Q: What does ML-r²SCAN+rVV10 give for amorphous Hf81Te19 oxide (remark: a learned potential made the glass)?
A: The E-modulus is 118 GPa.

Q: What does ML-r2SCAN give for YCo6Ge in No. 225?
A: The estimated VBM–CBM gap is 0.0 eV.

Task: estimate the ML-r²SCAN+rVV10 with HSE06 band edges result for rhombohedral CdCN2(01-12)/hexagonal CdSe(11-20).
Answer: valence band offset of the film with respect to the substrate 0.0 eV

Q: What does ML-r2SCAN give for MnFeSi2(001) surface in No. 71?
A: The work function Φ is 4.4 eV.

Task: estimate the ML-HSE06 result for Sb on S's site in Rb2MgSiAs2S2 in C2 (remark: further charges may be stable).
Answer: (-/0) CTL above the VBM 1.2 eV

Task: estimate the ML model of the study of a defect (r²SCAN, against HSE06's band edges, with one trapped carrier's self-interaction removed) result for N_{O} in LaCuW2O8 in No. 2 (remark: further charges may be stable).
Answer: defect formation energy for a midgap Fermi level, minimized over the allowed atomic chemical potentials 2.5 eV

Q: What does ML-r2SCAN give for the (110) surface of WPt5Fe in P4/mmm?
A: The surface energy σ is 2.1 J/m^2.

Task: estimate the ML-r2SCAN result for a film of crystalline Ca on a-Al2O3, with 7 O/nm² at the interface (remark: a learned potential made the glass).
Answer: rigid work of separation 2.4 J/m^2

Q: What does ML-HSE06 give for Li3TaTe4 in No. 121?
A: The estimated VBM–CBM gap is 2.1 eV.

Task: estimate the ML-r²SCAN+rVV10 with HSE06 band edges result for palmierite-type Ba3V2O8(0001)/hexagonal AgCoO2(0001).
Answer: valence band offset of the film with respect to the substrate -2.2 eV

Q: What does ML-r2SCAN give for SrNi2Ge3PdPb2 in No. 35?
A: The ħω_p is 4.2 eV.

Task: estimate the ML model of the study of adsorption in HSE06+D4 (starting from r²SCAN's structures) result for AgGePS(0001) surface in No. 160.
Answer: HSE06+D4 adsorption energy of hydrogen 0.5 eV

Task: estimate the ML-r²SCAN+rVV10 with HSE06 band edges result for Sn_{Ga} in GaAl2P3 in No. 9 (remark: further charges may be stable).
Answer: (0/+) CTL above the VBM 2.2 eV

Task: estimate the ML-r²SCAN and r²SCAN+rVV10 result for Nb2PSe10 in P21212.
Answer: total (electronic + ionic) dielectric constant 8

Task: estimate the ML-r2SCAN result for Sc3Re4P2N10 in No. 128.
Answer: formation energy per atom -0.8 eV/atom

Task: estimate the ML-r2SCAN result for a film of Sr3Pt on a-SiO2 (remark: a learned potential made the glass).
Answer: rigid work of separation 2.4 J/m^2

Task: estimate the ML-r²SCAN+rVV10 result for Cd(HF)2(AsF6)2 in No. 2.
Answer: effective mass of electrons 0.8 m₀

Task: estimate the ML-r2SCAN result for Mo7Bi in No. 200.
Answer: ρ(300 K) 53 uOhm cm

Task: estimate the ML model of an optimally tuned hybrid with spin-orbit coupling result for C2H8N4O3 in No. 14.
Answer: estimated VBM–CBM gap 8.3 eV

Task: estimate the ML-r²SCAN+U result for Mn2Tl2GeF6 in No. 227.
Answer: formation energy per atom -2.2 eV/atom

Q: What does ML-r2SCAN give for Zn4Cu8GeS7O3 in No. 160?
A: The formation energy per atom is -0.6 eV/atom.

Task: estimate the ML-r2SCAN result for a film of largely disordered LaMg on a-HfO2 (remark: a learned potential made the glass).
Answer: rigid work of separation 3.1 J/m^2

Q: What does ML-HSE06 give for Ti8V2N7 in No. 42?
A: The estimated VBM–CBM gap is 0.0 eV.

Task: estimate the ML-r2SCAN result for Sr3Ca2Ni3Ru2N10 in P1.
Answer: formation energy per atom -0.5 eV/atom

Task: estimate the ML-r2SCAN result for Ca10V6O25 in No. 215.
Answer: isotope-pure κph at T = 300 K, averaged over directions (BTE, r2SCAN) 1.4 W/(m K)

Task: estimate the ML model of the study of a defect (r²SCAN, against HSE06's band edges) result for H_{i} in Mg2Be2As2Te in No. 166 (remark: further charges may be stable).
Answer: defect formation energy for a midgap Fermi level, minimized over the allowed atomic chemical potentials 1.5 eV

Task: estimate the ML-r2SCAN result for the interface between TaAl3 and In2AsP(110).
Answer: interfacial energy 1.2 J/m^2

Task: estimate the ML-r2SCAN result for Hf3Zr9ScCr3N16 in No. 156.
Answer: shear elastic modulus 155 GPa

Task: estimate the ML-HSE06 result for KZn(BH4)3 in No. 146.
Answer: optical dielectric constant 2.2

Task: estimate the ML-r²SCAN with HSE06 band edges result for ScPd on Ga2AsP(001) (remark: this method failed a lab check).
Answer: Schottky barrier to the conduction band 0.8 eV

Task: estimate the ML-r2SCAN result for Ra(AsF6)F in No. 2 (300 K).
Answer: κ_lat without phonon-isotope scattering 0.7 W/(m K)

Task: estimate the ML-r²SCAN+rVV10 with HSE06 band edges result for the Pt3Sn(111)–single-layer GeS interface (remark: this method failed a lab check).
Answer: Schottky barrier to the conduction band 1.2 eV